Estimated by a model fitted to DFT

* YPt₃(100) (Pm-3m) deposited on Ti₂AlN(0001) (P6₃/mmc): ML-r2SCAN+rVV10 work of separation 5.77 J/m²
* molybdenum(110)/SnO2-ended cubic perovskite-structured barium stannate (001): ML-r2SCAN+rVV10 (remark: this method failed a lab check: a work of adhesion's change between two substrates) work of separation 2.49 J/m²
* gold(001)/S-ended 211 MAX-structured Ti₂SC(0001): ML-r2SCAN+rVV10 (remark: this method has passed no lab check, and failed one on pairs that react) work of separation 1.33 J/m²
* Sr₂Nb₅O₉(001) (P4/mmm) deposited on tantalum carbide (100) (Fm-3m): ML-r2SCAN+rVV10 work of separation 1.26 J/m²
* yttrium platinum antimonide (110) (F-43m) deposited on gallium phosphide (110) (F-43m): ML-r2SCAN+rVV10 work of separation 1.24 J/m²
* lanthanum hexaboride (111) (Pm-3m) deposited on calcium iodide (0001) (P-3m1): ML-r2SCAN+rVV10 (remark: this method failed a lab check: work of separation) work of separation 0.27 J/m²
* Fm-3m TbAs(100) on Im-3m Ir3Ge7(100): ML-r2SCAN+rVV10 work of separation 1.35 J/m²
* LaCu₂(10-11) (P6/mmm) deposited on AlTi₄N₃(0001) (P6₃/mmc): ML-r2SCAN+rVV10 work of separation 3.13 J/m²
* I4/mmm TiAl3(001) on C2/m Hf2Te(001): ML-r2SCAN+rVV10 work of separation 2.06 J/m²
* Cmcm FeAl6(001) on I4/mmm Bi2O2Se(101): ML-r2SCAN+rVV10 (remark: this method failed a lab check: work of separation) work of separation 1.73 J/m²
* Nb₄N₅(001) (I4/m) deposited on tungsten disilicide (001) (I4/mmm): ML-r2SCAN+rVV10 work of separation 2.41 J/m²
* Cu₆Sn₅(110) (C2/c) deposited on YCo₅(0001) (P6/mmm): ML-r2SCAN+rVV10 work of separation 3.19 J/m²
* P63/mcm Ti5Si3(10-10) on I4/m Hf5Te4(110): ML-r2SCAN+rVV10 work of separation 2.45 J/m²
* Pnnm CrB4(101) on P63/mmc PtSb(10-10): ML-r2SCAN+rVV10 work of separation 1.62 J/m²
* C2/m BiS2(10-1) on Fd-3m ZnGa2O4(100): ML-r2SCAN+rVV10 work of separation 1.43 J/m²
* FeCo(110) (Pm-3m) deposited on LaRu₂(110) (Fd-3m): ML-r2SCAN+rVV10 work of separation 3.76 J/m²
* sodium chloride (100) (Fm-3m) deposited on strontium stannate (010) (Pnma): ML-r2SCAN+rVV10 work of separation 1.17 J/m²
* Y₅Si₃(10-10) (P6₃/mcm) deposited on LaMg₂(110) (Fd-3m): ML-r2SCAN+rVV10 work of separation 2.37 J/m²
* Nb₅B₆(010) (Cmmm) deposited on titanium trialuminide (101) (I4/mmm): ML-r2SCAN+rVV10 work of separation 4.01 J/m²
* P-31m Ta2N(11-2-1) on Fm-3m Ag(110): ML-r2SCAN+rVV10 work of separation 2.42 J/m²
* V₈N(110) (P4₂/mnm) deposited on hafnium digermanide (001) (Cmcm): ML-r2SCAN+rVV10 work of separation 3.79 J/m²
* P63/mmc C(0001) on P-3m1 Sm2O2S(0001): ML-r2SCAN+rVV10 (remark: this method failed a lab check: work of separation) work of separation 0.24 J/m²
* aluminum(111) (Fm-3m) deposited on BaCu₂O₂(100) (I4₁/amd): ML-r2SCAN+rVV10 (remark: this method failed a lab check: work of separation) work of separation 1.23 J/m²
* I4/mcm Co2B(110) on I4/mmm NbGa3(101): ML-r2SCAN+rVV10 work of separation 4.16 J/m²